Y<sub>9</sub>Cu<sub>8</sub>Si<sub>4</sub>GeIr<sub>2</sub> (R-3m) | ML-r²SCAN | resistivity times mean free path along best axis 25.0 ×10⁻¹⁶ Ω m²
TlCd<sub>2</sub>AuS<sub>4</sub> (I4/m) | ML-r2SCAN+rVV10 | Debye temperature 169 K
Y2Fe6B8Mo4O35 (P1) | ML-r2SCAN+U | lead of parallel spins over the best other order -25 meV per magnetic atom
Sr<sub>8</sub>Ga<sub>2</sub>Bi<sub>7</sub>I<sub>7</sub>O<sub>46</sub> (P-1) | ML-r²SCAN | hole density of states mass 8.7 m_e
CaAl<sub>2</sub>SeO<sub>6</sub> (Pnc2) | ML-r2SCAN + spin-orbit coupling | valence spin splitting coefficient α 0.0593 eV Å
Ni<sub>3</sub>AuP<sub>8</sub> (R-3) | ML-r²SCAN | interband ε2 (2 eV) 28.4
CaHfVGe<sub>4</sub>MoO<sub>12</sub> (R3) | ML-r2SCAN+U | log moment slope with log volume 0.12
ScSbN (C2/m) | ML-r2SCAN+rVV10 | highest phonon frequency 730 cm-1
NaGeIrS<sub>4</sub> (Imma) | ML-r²SCAN | highest polar longitudinal frequency 383 cm-1
Hf<sub>6</sub>IrTe<sub>3</sub>La<sub>2</sub> (C2/m) | ML-r²SCAN | interband ε2 (5 eV) 10.1
film of tetragonal MgSiAs<sub>2</sub> (100) on cubic ScSe (100) | ML-r2SCAN+rVV10 | shortest distance across 2.57 Å
AuBi<sub>2</sub>S (R-3m) | ML-r2SCAN+rVV10 | wavelength (dip in reflectance) 591 nm
Ca<sub>2</sub>Rh<sub>3</sub>O<sub>8</sub> (C2/m) | ML-r²SCAN | hydrostatic bulk modulus 127 GPa
TiO<sub>2</sub> (112) [I4<sub>1</sub>/amd] grown on tetragonal BiOI (001) | ML-r2SCAN+rVV10 with HSE06 band edges | conduction offset (film less substrate) -0.08 eV
HAl(IO<sub>3</sub>)<sub>4</sub> (P-1) | ML-r²SCAN | r2SCAN gap without the coupling 3.87 eV
Ba<sub>3</sub>Cu<sub>2</sub>In<sub>4</sub> (C2/m) | ML-r²SCAN | reflectance (450 nm) 42.9 %